# Properties predicted by machine learning for real and hypothetical materials (not first-principles results)

| formula | space group | method | remark | result |
|---|---|---|---|---|
| a-Si$_{0.6}$Pr$_{0.4}$S$_{1.8}$ gate dielectric on 4H-SiC | - | ML-r2SCAN with hybrid band edges | a learned potential made the glass; this method failed a lab check; 4f levels left out | conduction-edge offset (Si$_{0.6}$Pr$_{0.4}$S$_{1.8}$ relative to 4H-SiC) 1.10 eV |
| In7BN8 | Cm | ML-r2SCAN | - | r2SCAN electronic dielectric constant 7.99 |
| GaZn$_{2}$Al$_{3}$La$_{9}$ | C2/m, No. 12 | ML-r2SCAN | - | shear modulus μ 19.9 GPa |
| Sn$_{3}$Tl$_{3}$TaSe$_{10}$ (001) surface | Pca2$_{1}$, No. 29 | ML-RPBE | - | DFT-RPBE adsorption energy E$_{ads}$ of O 1.80 eV |